Machine-learning estimates, not calculations

According to ML-estimated r²SCAN+rVV10, R-3c Ti2O3(11-20) on P63/mmc Ti(0001) has a work of separation W_sep of 3.5 J/m^2. According to ML-estimated r²SCAN+rVV10, Pm-3m TbHg(100) on Pnma IrGe(001) has a work of separation W_sep of 3.73 J/m^2. At the ML-estimated r²SCAN+rVV10 level, Ag(111)/LiYF4(101) (remark: this method failed a lab check: a work of adhesion's change between two substrates) shows a work of separation W_sep of 0.39 J/m^2. At the ML-estimated r²SCAN+rVV10 level, K2UO4(001) [I4/mmm]/Hf2N2S(0001) [P-3m1] shows a work of separation W_sep of 0.39 J/m^2. According to ML-estimated r²SCAN+rVV10, NbB(111) [Cmcm]/TaRu(110) [P4/mmm] has a work of separation W_sep of 5.19 J/m^2. At the ML-estimated r²SCAN+rVV10 level, R-3c TeO3(01-12) on F-43m BN(100) shows a work of separation W_sep of 4.47 J/m^2. According to ML-estimated r²SCAN+rVV10, Ag(001)/V-terminated VB2(0001) (remark: this method has passed no lab check, and failed one on pairs that react) has a work of separation W_sep of 3.18 J/m^2. According to ML-estimated r²SCAN+rVV10, Nb3Sn(100) [Pm-3n]/InP(100) [F-43m] (remark: this method failed a lab check: work of separation) has a work of separation W_sep of 3.06 J/m^2. According to ML-estimated r²SCAN+rVV10, PtCoO2(0001) [R-3m]/BiOI(001) [P4/nmm] (remark: this method failed a lab check: work of separation) has a work of separation W_sep of 1.3 J/m^2. At the ML-estimated r²SCAN+rVV10 level, Co(0001) [P63/mmc]/AlO2H(100) [Pnma] (remark: this method failed a lab check: work of separation) shows a work of separation W_sep of 0.52 J/m^2. According to ML-estimated r²SCAN+rVV10, Ti2O(0001) [P-3m1]/Cu2O(111) [Pn-3m] (remark: this method failed a lab check: work of separation) has a work of separation W_sep of 5.57 J/m^2. According to ML-estimated r²SCAN+rVV10, Pm-3m HfIr3(100) on Pnma Ir2Si(001) has a work of separation W_sep of 4.97 J/m^2. At the ML-estimated r²SCAN+rVV10 level, Sb2Te(0001) [P-3m1]/VH2(110) [Fm-3m] shows a work of separation W_sep of 0.87 J/m^2. According to ML-estimated r²SCAN+rVV10, Pm-3m ScRh3(111) on P63/mmc Os(10-11) has a work of separation W_sep of 5.64 J/m^2. According to ML-estimated r²SCAN+rVV10, La2BiO2(101) [I4/mmm]/Hf3Si2(111) [P4/mbm] has a work of separation W_sep of 2.12 J/m^2. According to ML-estimated r²SCAN+rVV10, TaRu(110) [P4/mmm]/PdCoO2(01-12) [R-3m] has a work of separation W_sep of 3.76 J/m^2.